These calculated values have been blurred a little, so none is exact

With approximate HSE06, we obtain for N on the O sublattice and H at an interstitial site on neighbouring sites in α-Al2O3 [R-3c] a charge-conserving binding energy for N_O(0) + H_i(+1) → N_O–H_i(+1) of 0.5 eV.
Calculations on N substituting for O immediately neighbouring a single N atom replacing O in litharge-type SnO with approximate HSE06 yield a fixed-charge binding energy (q = -2) of -0.09 eV.
Calculations on a nearest-neighbor pair of a missing O atom and N at an O site in bixbyite Y2O3 with approximate HSE06 yield a binding energy (positive if they attract) (N_O(0) + v_O(+2) → N_O–v_O(+2)) of 0.58 eV.
Calculations on interstitial N next to interstitial N in monoclinic HfO2 with approximate HSE06 (remark: N_i can rearrange into a lower defect) yield a binding energy (positive if they attract) (N_i(-1) + N_i(0) → N_i–N_i(-1)) of 2.55 eV.
With approximate HSE06, we obtain for the Ge_Ga-In_Ga pair in β-Ga2O3 a binding energy (positive if they attract) (Fermi level at mid-gap) of -0.1 eV.
With approximate HSE06, we obtain for Li on the Ga sublattice directly beside one Al atom in place of a host Ga atom in wurtzite GaN [P63mc] an energy lowering upon pairing, Al_Ga(0) + Li_Ga(-1) → Al_Ga–Li_Ga(-1) of 0.14 eV.
With approximate HSE06, we obtain for a Be atom occupying a Si site paired with a F interstitial in 4H-SiC [P63mc] (remark: Be_Si–F_i can rearrange into a lower defect) a binding energy (positive if they attract) (Be_Si(-2) + F_i(+1) → Be_Si–F_i(-1)) of 3.24 eV.
Calculations on a single Sb atom replacing Si directly beside the V_Si defect in Si-I with approximate HSE06 (remark: the host may rearrange around v_Si(-2)) yield a binding energy (positive if they attract) (Sb_Si(+1) + v_Si(-2) + e⁻ → Sb_Si–v_Si(-2)) of 1.95 eV.